Calculated results with some random noise added

According to approximate r2SCAN, Sb_i [+1] in BN (P63/mmc) (hexagonal, unpaired electrons: 2) has an activation energy for migration (within the (0 0 1) plane) of 0.07 eV.